Learned estimates of DFT results for known or invented materials (not simulated directly).

- Ga0.11As0.1Sb0.24Se0.55 glass: ML-r2SCAN+D3 (remark: a learned potential made the glass) predicted band gap excluding tail states 1.5 eV
- ordered Ba0.875Ca0.125CrO4 (Cc): ML-r²SCAN rigidity modulus 20 GPa
- ScV2N3 (C2/m): ML-r²SCAN bulk modulus 256 GPa
- TiNi2Ga on CdZnTe2(001): ML-r2SCAN with HSE06 band edges (remark: this method failed a lab check) n-type SBH 0.6 eV
- VCr3O6 (R-3m): ML-r2SCAN and HSE06 static εr 11
- YAlO3(001) deposited on BaSnO3(110): ML-r2SCAN+rVV10 (remark: this method failed a lab check) W_sep 3.2 J/m²
- Bi0.49La0.41Zn0.1O1.45 glass: ML-r²SCAN (remark: a learned potential made the glass) total dielectric constant (electronic + ionic) 22
- Au4Pd5Sc (Cmmm): ML-r²SCAN formation enthalpy -0.4 eV per atom
- TlHCO2 (Pnna), Pb-on-Tl substitution: ML-HSE06 (remark: further charges may be stable) acceptor ionization energy (1-/0) 3.7 eV
- amorphous HfO2/Cr3Ta interface: ML-r²SCAN (remark: a learned potential made the glass; this method failed a lab check) metal gate effective work function 3.9 eV
- WCr4 (I4/m), (110) surface: ML-r²SCAN E_vac − EF 4.0 eV
- Pnnm RuAs2(010) on I41/a SrAu2O4(112): ML-r2SCAN+rVV10 with HSE06 band edges ΔEv (film relative to the substrate) 0.9 eV